Machine-learning estimates, not calculations

* I-42d AgGaTe2(101) on Fm-3m Ar(111): surrogate r2SCAN+rVV10 work of interfacial separation 0.14 J/m2